Surrogate-model predictions

With ML-estimated HSE06, we obtain for a complex of Hf on the Al site and Sb on the Al site (Hf_Al–Sb_Al) in theta-Al2O3 (remark: shallow levels aren't counted) a transition level above valence band (-1/-2) of 6.45 eV.